Machine-learning estimates, not calculations

P63/mmc Hf(0001) on Fm-3m NiSi2(111)
functional: ML-r²SCAN+rVV10
work of separation: 3.7 J/m²

Au(111)/Ca3AsN(110) interface
functional: ML-r²SCAN+rVV10
remark: this method failed a lab check: work of separation
work of separation: 1.37 J/m²

I-43m Pd16S7(110) on Fm-3m ThGe(100)
functional: ML-r²SCAN+rVV10
work of separation: 2.77 J/m²

La2O2S(01-11)/LaCuO2(01-12) interface
functional: ML-r²SCAN+rVV10
work of separation: 0.97 J/m²

RbAlF4(001)/Cu2ZnGeS4(001) interface
functional: ML-r²SCAN+rVV10
work of separation: 0.23 J/m²

Pd(100)/Ta5B6(111) interface
functional: ML-r²SCAN+rVV10
work of separation: 4.41 J/m²

WC(10-11)/AlP(110) interface
functional: ML-r²SCAN+rVV10
remark: this method failed a lab check: work of separation
work of separation: 2.4 J/m²

Pm-3m FeCo(110) on Pmmn Cu3Al(021)
functional: ML-r²SCAN+rVV10
work of separation: 3.42 J/m²

LaMg3(110)/InNbO4(110) interface
functional: ML-r²SCAN+rVV10
remark: this method failed a lab check: work of separation
work of separation: 2.69 J/m²

ScS(100)/BeS(110) interface
functional: ML-r²SCAN+rVV10
remark: this method failed a lab check: work of separation
work of separation: 0.37 J/m²

Nb3Al2C(100)/CoSi(100) interface
functional: ML-r²SCAN+rVV10
work of separation: 3.6 J/m²

Fm-3m ZrB12(100) on Pm-3m Cu3Au(110)
functional: ML-r²SCAN+rVV10
work of separation: 3.65 J/m²

ZrMo2(100)/Cs(100) interface
functional: ML-r²SCAN+rVV10
work of separation: 0.9 J/m²

Fe3Al2Si4(010)/MoO3(100) interface
functional: ML-r²SCAN+rVV10
remark: this method failed a lab check: work of separation
work of separation: 2.03 J/m²

Ni3Ge(111)/FeRh(111) interface
functional: ML-r²SCAN+rVV10
work of separation: 3.36 J/m²

Pt2Si(100)/Na(100) interface
functional: ML-r²SCAN+rVV10
work of separation: 1.87 J/m²

Pm-3m TbHg(110) on I4/mcm Ta2B(101)
functional: ML-r²SCAN+rVV10
work of separation: 3.12 J/m²

Ir2Si(001)/NaErS2(0001) interface
functional: ML-r²SCAN+rVV10
remark: this method failed a lab check: work of separation
work of separation: 0.67 J/m²

P4/mmm MnPt(110) on P63/mmc MoS2(0001)
functional: ML-r²SCAN+rVV10
remark: this method failed a lab check: work of separation
work of separation: 1.14 J/m²

Pm-3m ScAl3(111) on Fddd Ag2SeO4(001)
functional: ML-r²SCAN+rVV10
remark: this method failed a lab check: work of separation
work of separation: 5.14 J/m²

AcH2(110)/TaSi2(0001) interface
functional: ML-r²SCAN+rVV10
work of separation: 1.94 J/m²

MoP2(111)/Co2AlSi2(01-11) interface
functional: ML-r²SCAN+rVV10
work of separation: 2.57 J/m²

R-3m RbHoS2(10-14) on I-42m Cu2CdGeTe4(110)
functional: ML-r²SCAN+rVV10
work of separation: 0.51 J/m²

TiB2(10-11)/YAg(110) interface
functional: ML-r²SCAN+rVV10
work of separation: 2.66 J/m²

Sb2Se3(100)/KH(110) interface
functional: ML-r²SCAN+rVV10
work of separation: 0.52 J/m²

SrCuAs(11-20)/ZnSb(100) interface
functional: ML-r²SCAN+rVV10
work of separation: 1.18 J/m²

TiSi2(001) (C54 type)–Li(110) interface
functional: ML-r²SCAN+rVV10
remark: this method has passed no lab check, and failed one on pairs that react
work of separation: 1.73 J/m²

HfW2(100)/Mo3Ge(100) interface
functional: ML-r²SCAN+rVV10
work of separation: 5.33 J/m²

Pmn21 Cu2HgSiS4(010) on R-3m NaN3(11-20)
functional: ML-r²SCAN+rVV10
work of separation: 0.29 J/m²

Sr3BiN(100)/Ca4As2O(001) interface
functional: ML-r²SCAN+rVV10
work of separation: 0.93 J/m²

HfS2(0001)/Cs2GeF6(110) interface
functional: ML-r²SCAN+rVV10
work of separation: 0.19 J/m²

SrMoO4(001)/SrCeN2(10-14) interface
functional: ML-r²SCAN+rVV10
work of separation: 1.01 J/m²